Estimated by a model fitted to DFT

compound  space group  system  functional  remark  result
monoclinic HfO2  -  silicon atom occupying an oxygen site paired with a tungsten atom occupying a hafnium site  estimated HSE06  -  binding energy (positive if they attract) (Si_O(-2) + W_Hf(0) → Si_O–W_Hf(-2)) 1.17 eV
GaAs  -  Zr atom at an interstitial site with charge +4, zinc-blende  estimated r2SCAN  -  energy barrier for diffusion (excluding formation) 2.06 eV
hafnon, HfSiO4  -  B in place of one Si atom paired with substitutional K on the Si sublattice  ML-HSE06  shallow levels aren't counted  transition level above valence band (-1/-2) 2.06 eV
beta-Ga2O3  C2/m  Cd on Ga's site next to Hf on Ga's site  ML-predicted HSE06  -  binding energy with pair and constituents neutral 3.8 eV
4H-SiC  P63mc  vanadium (V, which isn't a vacancy) on Si's site next to interstitial vanadium (V, which isn't a vacancy)  ML-predicted HSE06  -  E_b (vanadium_Si′ + vanadiumᵢ× ⇌ (vanadium_Si–vanadiumᵢ)′, > 0 is attractive) 1.39 eV
bulk 2H-WSe2  -  +2 state of Be(i)  surrogate r2SCAN  -  activation energy for migration 0.84 eV
bixbyite In2O3  -  S_O-K_i pair  surrogate HSE06  shallow levels aren't counted  transition level above valence band (+3/+1) 1.24 eV
bulk 2H-WS2  -  nearest-neighbor pair of an yttrium atom occupying a tungsten site and a lithium atom occupying a tungsten site  ML-HSE06  -  binding energy (positive if they attract) (between neutral defects) 1.67 eV